Neural-network predictions for materials that may not exist:

[ML-r²SCAN+rVV10] non-crystalline K19As13Se64Ta4 (remark: a learned potential made the glass): mass per unit volume = 4.4 g cm⁻³
[ML-r²SCAN+U] Mg24Ni7CoO32 in Pm-3m: formation energy from the elements = -2.6 eV per atom
[ML-r²SCAN] Ba7SrGe4 in C2/c: resistivity ρ at 300 K = 218 μΩ-cm
[ML-r²SCAN] Sc4MgPd2Ag in R-3m: estimated band gap = 0.0 eV
[ML-HSE06] amorphous Ti46Si44Al10 oxide (remark: a learned potential made the glass): estimated band gap including tail states = 4.3 eV
[ML-r²SCAN+rVV10 with HSE06 band edges] Fd-3m SrPd2(100) on Fm-3m BaO(100), fit 2 (remark: this method failed a lab check): electron barrier height = 0.6 eV
[ML-r²SCAN] CeZrTi2B8 in Fmmm, no. 69: formation energy from the elements = -0.9 eV per atom
[ML-r²SCAN+rVV10] C26H38N4NiO4 in P-1, no. 2: bulk elastic modulus = 14 GPa
[ML-r²SCAN] ErPdNi in Pnma, no. 62: plasma energy = 3.3 eV
[ML-r²SCAN] (111)-oriented LaNi2SbP surface in P4/nmm, no. 129: DFT-r2SCAN adsorption energy of atomic hydrogen = -0.5 eV
[ML-r²SCAN] face-centered cubic Zn, Mn at infinite dilution: heat of solution ΔH_sol from the pure element = 0.0 eV
[ML-r²SCAN+rVV10 with HSE06 band edges] Ge2Sb2Te5 (0001) (P-3m1) covered by ErSb (100) (Fm-3m) (remark: this method failed a lab check; 4f levels left out): electron barrier height = -0.1 eV
[ML-r²SCAN] (100)-oriented Zr2Fe3Ni surface in P4_332, no. 212: work function φ = 3.8 eV
[ML-r²SCAN+rVV10 with HSE06 band edges] F-43m ScNiSb(110) on Pnma LaInO3(100): valence band step from the substrate to the film = 3.3 eV
[ML-r²SCAN] (101)-oriented SrAu2In2 surface in Pnma, no. 62: work function φ = 3.3 eV
[ML-HSE06] Sr5Tc15B6Sb4O40 in Imm2, no. 44: estimated band gap = 1.3 eV
[ML-r²SCAN+rVV10] CuRuO4 in P2/c, no. 13, neutral V_O, O-rich: ΔEf = 1.6 eV
[an ML model of a dielectric-dependent hybrid+SOC] SrGeO3/PbZr0.25Ti0.75O3 on SrTiO3(001) (remark: this method failed a lab check): valence band step from the second layer to the first layer = -1.0 eV
[ML-r²SCAN+rVV10] BaIr4Sb12 in Im-3, no. 204: estimated band gap = 0.0 eV
[ML-r²SCAN with HSE06's shift] amorphous Ge59Zr24Hf17 oxide (remark: a learned potential made the glass; this method failed a lab check): estimated Tauc-plot optical bandgap = 5.1 eV
[ML-r²SCAN] body-centered cubic Ge in Im-3m, no. 229, Sr at infinite dilution: heat of solution ΔH_sol from the pure element = 0.6 eV
[ML-HSE06+SOC] Ge/Al0.3125Ga0.6875As0.625Sb0.375 heterojunction on GaSb(110) (remark: this method failed a lab check): valence band step from the second layer to the first layer = 0.4 eV
[ML-r²SCAN] ScSSe in Pnma, no. 62: me* = 0.7 m₀
[ML-r²SCAN+rVV10] non-crystalline As6Ge8Te65S21 (remark: a learned potential made the glass): mass per unit volume = 5.0 g cm⁻³
[ML-HSE06, on the structure from r²SCAN] YGaO3 in Pnma, no. 62: HSE06 electronic dielectric constant = 4.0
[ML-r²SCAN+rVV10] stack of two Nb3Br8 monolayers (remark: this method failed a lab check): separation energy per unit area = 0.24 J/m2
[ML-r²SCAN] TaPd6Pt in P4/mmm, (112) surface: DFT-r2SCAN adsorption energy of atomic oxygen = -0.6 eV
[ML-r²SCAN+rVV10] amorphous Ta49Si38Zr9Hf4 oxide (remark: a learned potential made the glass): formation energy per atom = -3.1 eV per atom
[ML-r²SCAN+U] RbNpO2(NO3)3 in R-3c, no. 167, absolute temperature 300 K: lattice contribution to thermal conductivity in the isotopically pure limit = 0.7 W/(m K)
[ML-r²SCAN] (100)-oriented PtIn3 surface in Pnma, no. 62: work function φ = 4.2 eV
[ML-r²SCAN+rVV10] bilayer TiTeS (remark: this method failed a lab check): separation energy per unit area = 0.32 J/m2
[ML-r²SCAN] Ti5Ga2O2 in Imma, no. 74: shear elastic modulus = 69 GPa